Hf4CoGa3 (Pmm2), (100) surface plane by ML-RPBE -> ΔE_ads(COOH) at the RPBE level -1.89 eV
Ti2Mn3Ge (P63/mmc), (0001) surface by ML-r²SCAN -> DFT-r2SCAN HCOO adsorption energy -3.55 eV
TmMnGe (P-62m), (10-10) surface plane by an ML model of the study of adsorption in HSE06+D4 (starting from r²SCAN+rVV10's structures) -> ΔE_O* (HSE06+D4) -2.99 eV
Sr4Ca8Mg (C2/m), (001) surface plane by ML-r²SCAN -> sulfur adsorption energy calculated with the r²SCAN functional -3.37 eV
Sr12Y3Ir9C17 (P4/mmm), (100) surface plane by an ML model of the study of adsorption in HSE06 (starting from r²SCAN's structures) -> E_ad of H using HSE06 -0.90 eV
ordered Mg1.5Zn4.5Au (Immm), (100) surface plane by ML-RPBE -> adsorption energy of atomic nitrogen at the GGA-RPBE level 0.33 eV
Po2InC (P63/mmc), (10-12) surface plane by ML-RPBE -> adsorption energy of atomic nitrogen at the GGA-RPBE level 1.45 eV
Cu5AuGa2 (I4/mmm), (103) surface plane by ML-RPBE -> adsorption energy of atomic hydrogen at the GGA-RPBE level -0.01 eV
NbV4S8 (R3m), (0001) surface plane by an ML model of the study of adsorption in HSE06 (starting from r²SCAN's structures) -> OH adsorption energy (HSE06) -1.39 eV
Ba18Mn2In6Ir3Pt6 (P63/mmc), (10-13) surface plane by ML-RPBE -> adsorption energy of atomic carbon at the GGA-RPBE level 2.70 eV
Nb11As5C3N6 (P-4), (101) surface by ML-RPBE -> adsorption energy of atomic sulfur at the GGA-RPBE level -1.51 eV
Ni12In7Zn4 (C2/m), (001) surface plane by ML-RPBE -> ΔE_ads(COOH) at the RPBE level -0.55 eV
CoO47Ge6 (P-6), (0001) surface by an ML model of the study of adsorption in HSE06+D4 (starting from r²SCAN's structures) -> E_ads of CO (HSE06+D4) -0.62 eV
AlCd2Ag2BS6 (P-1), (011) surface plane by ML-RPBE -> ΔE_ads(CO) at the RPBE level -0.34 eV
KAlTe2 (C2221), (010) surface plane by an ML model of the study of adsorption in HSE06 (starting from r²SCAN's structures) -> CO adsorption energy (HSE06) -0.19 eV
In2ReBe (P4/mmm), (103) surface plane by an ML model of the study of adsorption in HSE06 (starting from r²SCAN's structures) -> E_ad of H using HSE06 -0.62 eV
Co2NbGa (Fm-3m), (110) surface by ML-r²SCAN -> DFT-r2SCAN OH adsorption energy -1.61 eV
Ag2ZnSnTe3Se (Cm), (010) surface plane by an ML model of the study of adsorption in HSE06 (starting from r²SCAN's structures) -> E_ad of O using HSE06 1.77 eV
La2Ni15In2 (R-3m), (0001) surface by ML-RPBE -> adsorption energy of atomic hydrogen at the GGA-RPBE level -0.57 eV
Ir3Ge2 (Cmme), (111) surface plane by ML-RPBE -> adsorption energy of atomic sulfur at the GGA-RPBE level -1.34 eV
SrCu5Zn7 (Ima2), (100) surface plane by ML-RPBE -> adsorption energy of atomic hydrogen at the GGA-RPBE level -0.18 eV
LaGa2Ge2 (P-3m1), (0001) surface by ML-RPBE -> adsorption energy of atomic hydrogen at the GGA-RPBE level 0.01 eV
GdLuS3 (Cmcm), (100) surface plane by ML-RPBE -> adsorption energy of atomic hydrogen at the GGA-RPBE level 0.69 eV
HfSnO4 (Cmmm), (100) surface by an ML model of the study of adsorption in HSE06+D4 (starting from r²SCAN's structures) -> ΔE_F* (HSE06+D4) 0.84 eV